This document contains no calculations or measurements, only machine-learned estimates of what each named method would give. Some random noise has been added.

For reference, the ML-predicted r2SCAN relaxed work of separation (cost per unit area of detaching the film, with the impurity on the more favourable face) for the Be(0001)/rhombohedral MoB2-type MoB2(10-14) junction incorporating 8.6 Si atoms per square nanometre (remark: not checked against measurements) is about 1.3 J/m².
The ML-predicted r2SCAN work of adhesion (energy per area to part the interface into relaxed surfaces, leaving the impurity where the energy is lower) for an overlayer of K(110) on Sc-ended ScB2(0001) (aluminium diboride structure) with a sheet density of 2.7e14 H atoms per cm² at the buried interface (remark: not checked against measurements) is about 0.78 J/m².
In the case of a layer of Ag(111) on a substrate of TaN-ended ε-Fe2N-type Ta2N(-12-11) with F impurities at 8.8e14 cm⁻² sandwiched between them (remark: this method has passed no lab check, and failed one on pairs that react), the relaxed adhesion energy (work per area to split the interface, minimized over which surface keeps the impurity) from ML-predicted r2SCAN+rVV10 is 0.5 J/m2.
With the ML-predicted r2SCAN+rVV10 functional, the relaxed separation work (lower of the values for leaving the impurity on the film or on the substrate) for CuZn(110) on C40-type TaSi2(11-21) with C at an areal density of 6.9 nm^-2 where the two meet (remark: this method has passed no lab check, and failed one on pairs that react) works out to 2.33 J/m2.
Method: ML-predicted r2SCAN+rVV10; property: work of separation; structure: a film of Ru(0001) on TiSi2(010) (C54 structure) with 13.5 atoms/nm² of C at the interface (remark: this method has passed no lab check, and failed one on pairs that react); value: 3.4 J/m2.
The ML-predicted r2SCAN+rVV10 prediction for the film-substrate work of separation (including relaxation, with the impurity remaining on the surface where it is more stable) of the Cu(111)/pseudobrookite-type Ta3N5(011) interface with N at a coverage of 0.61 ML (remark: this method failed its lab check) is 0.4 J/m2.
System: PdCoO2(01-12) (delafossite structure) covered first with an amount of B equivalent to 0.58 ML and then with Sn(100) (remark: this method has passed no lab check, and failed one on pairs that react); functional: ML-predicted r2SCAN+rVV10; film-substrate work of separation (including relaxation, with the impurity remaining on the surface where it is more stable): 0.85 J/m².
Note that the ML-predicted r2SCAN+rVV10 work of separation for CuPd(110) deposited over 1.2e15 F atoms per square centimetre on SiO2(111) (α-cristobalite structure) (remark: this method failed a lab check: a work of adhesion's change between two substrates) is 1.0 J/m2.
Based on ML-predicted r2SCAN+rVV10, the relaxed separation work (lower of the values for leaving the impurity on the film or on the substrate) for the Pt(111)/fluorite-type CeO2(111) interface after the addition of P at an areal density of 13.5 nm^-2 (remark: this method failed a lab check: a work of adhesion's change between two substrates) is estimated at about 0.9 J/m².
Turning to Co(0001) bonded to Pt-ended PtCoO2(0001) (delafossite structure) with 6.3 atoms of O per square nanometre in between (remark: this method has passed no lab check, and failed one on pairs that react), the ML-predicted r2SCAN+rVV10 impurity-modified work of separation amounts to 3.36 J/m².
Turning to Cr(110) deposited over 9.0e14 atoms/cm² of O on B-type pentoxide-type Ta2O5(111) (remark: this method failed a lab check: a work of adhesion's change between two substrates), the ML-predicted r2SCAN+rVV10 work of separation (relaxed separated slabs minus the joined interface, per unit area, with the impurity on its preferred side) amounts to 1.10 J/m2.
Checked the ML-predicted r2SCAN relaxed film-substrate work of separation for Ca(001) bonded to aluminium diboride-type ScB2(10-11) with 4.0 atoms of Cl per square nanometre in between (remark: not checked against measurements) and got 1.5 J/m².
The entry for a film of Nb(110) on HfO2(-111) (baddeleyite structure) with an amount of Cr equivalent to 0.91 ML at the interface (remark: not checked against measurements) records the ML-predicted r2SCAN relaxed separation energy per unit area as 1.4 J/m2.
